# ML estimates for real and hypothetical materials (not simulated directly)

Task: estimate the ML-DFT-r2SCAN result for the (110) surface of Zr8TaN9 (I4/mmm).
Answer: E_vac − EF 2.19 eV

Q: What does ML-r2SCAN+rVV10 give for the (20-1) surface plane of In₆Te₁₁Se₄ (Cm, monoclinic)?
A: The ionization energy is 5.29 eV.

Q: What does ML-r2SCAN+rVV10 with HSE06 band edges give for Bi(0001) on Ca-ended CaTiO3(010) (orthorhombic perovskite structure)?
A: The Schottky barrier height for electrons is 2.04 eV.

Q: What does ML-r2SCAN+rVV10 give for Li₃Nb₄TlO₈F₈ (Pma2, orthorhombic)?
A: The valence-band hole effective mass is 2.34 m₀.